PbI2 monolayer in contact with TiTe2 by ML-r2SCAN+rVV10 with HSE06 band edges (remark: this method failed a lab check) -> barrier height ΦBn 0.8 eV
WSSe monolayer (Se side down) in contact with TiTe2 by ML-r2SCAN+rVV10 with HSE06 band edges (remark: this method failed a lab check) -> barrier height ΦBn 1.6 eV
WSSe monolayer (Se side down) in contact with HfN (100) by ML-r2SCAN+rVV10 with HSE06 band edges (remark: this method failed a lab check) -> barrier height ΦBn 0.4 eV
monolayer WSi2N4 on Nb2CS2 by ML-r2SCAN+rVV10 with HSE06 band edges (remark: this method failed a lab check) -> barrier height ΦBn 2.4 eV
Sb2Te3 monolayer in contact with Ru (0001) by ML-r2SCAN+rVV10 with HSE06 band edges (remark: this method failed a lab check) -> barrier height ΦBn -0.3 eV
WSi2N4 monolayer in contact with NiAl (110) by ML-r2SCAN+rVV10 with HSE06 band edges (remark: this method failed a lab check) -> barrier height ΦBn 1.6 eV
monolayer ZrS2 on ZrSiTe by ML-r2SCAN+rVV10 with HSE06 band edges (remark: this method failed a lab check) -> barrier height ΦBn 0.3 eV
MoSSe monolayer (S side down) in contact with Al (100) by ML-r2SCAN+rVV10 with HSE06 band edges (remark: this method failed a lab check) -> barrier height ΦBn 0.4 eV
phosphorene monolayer in contact with Rh (110) by ML-r2SCAN+rVV10 with HSE06 band edges (remark: this method failed a lab check) -> barrier height ΦBn 0.6 eV
monolayer GeS on Pd(100) by ML-r2SCAN+rVV10 with HSE06 band edges (remark: this method failed a lab check) -> barrier height ΦBn 1.0 eV
monolayer PtS2 on Co(10-10) by ML-r2SCAN+rVV10 with HSE06 band edges (remark: this method failed a lab check) -> barrier height ΦBn 1.3 eV
HfSe2 monolayer in contact with Sn (101) by ML-r2SCAN+rVV10 with HSE06 band edges (remark: this method failed a lab check) -> barrier height ΦBn 0.2 eV
Bi2Te3 monolayer in contact with Au (100) by ML-r2SCAN+rVV10 with HSE06 band edges (remark: this method failed a lab check) -> barrier height ΦBn -0.6 eV
GaSe monolayer in contact with VTe2 by ML-r2SCAN+rVV10 with HSE06 band edges (remark: this method failed a lab check) -> barrier height ΦBn 1.4 eV
MoTe2 monolayer in contact with Pd (110) by ML-r2SCAN+rVV10 with HSE06 band edges (remark: this method failed a lab check) -> barrier height ΦBn 0.9 eV
Bi2Se3 monolayer in contact with Ru (10-11) by ML-r2SCAN+rVV10 with HSE06 band edges (remark: this method failed a lab check) -> barrier height ΦBn -0.5 eV
WS2 monolayer in contact with Cr (110) by ML-r2SCAN+rVV10 with HSE06 band edges (remark: this method failed a lab check) -> barrier height ΦBn 0.8 eV
monolayer PtSe2 on TaSe2 by ML-r2SCAN+rVV10 with HSE06 band edges (remark: this method failed a lab check) -> barrier height ΦBn 1.3 eV
PdSe2 monolayer in contact with TiTe2 by ML-r2SCAN+rVV10 with HSE06 band edges (remark: this method failed a lab check) -> barrier height ΦBn 1.3 eV
monolayer α-In2Se3 (tetrahedral In down) on Td-MoTe2 by ML-r2SCAN+rVV10 with HSE06 band edges (remark: this method failed a lab check) -> barrier height ΦBn 0.8 eV
monolayer ZrS3 on Cu(100) by ML-r2SCAN+rVV10 with HSE06 band edges (remark: this method failed a lab check) -> barrier height ΦBn 0.2 eV
monolayer SnS2 on Pd(111) by ML-r2SCAN+rVV10 with HSE06 band edges (remark: this method failed a lab check) -> barrier height ΦBn 0.4 eV
PtTe2 monolayer in contact with Ti2CCl2 by ML-r2SCAN+rVV10 with HSE06 band edges (remark: this method failed a lab check) -> barrier height ΦBn 0.8 eV
HfSe2 monolayer in contact with Nb (100) by ML-r2SCAN+rVV10 with HSE06 band edges (remark: this method failed a lab check) -> barrier height ΦBn 0.3 eV
h-BN monolayer in contact with Tl (10-10) by ML-r2SCAN+rVV10 with HSE06 band edges (remark: this method failed a lab check) -> barrier height ΦBn 2.3 eV
monolayer BiOI on Pd(110) by ML-r2SCAN+rVV10 with HSE06 band edges (remark: this method failed a lab check) -> barrier height ΦBn -0.2 eV
ZrSe2 monolayer in contact with In (001) by ML-r2SCAN+rVV10 with HSE06 band edges (remark: this method failed a lab check) -> barrier height ΦBn 0.2 eV
antimonene monolayer in contact with NiSi2 (111) by ML-r2SCAN+rVV10 with HSE06 band edges (remark: this method failed a lab check) -> barrier height ΦBn 0.9 eV
monolayer SnS on Cu(111) by ML-r2SCAN+rVV10 with HSE06 band edges (remark: this method failed a lab check) -> barrier height ΦBn 0.9 eV
ZrSe2 monolayer in contact with Tl (0001) by ML-r2SCAN+rVV10 with HSE06 band edges (remark: this method failed a lab check) -> barrier height ΦBn 0.2 eV
WSSe monolayer (S side down) in contact with TaN (110) by ML-r2SCAN+rVV10 with HSE06 band edges (remark: this method failed a lab check) -> barrier height ΦBn 0.5 eV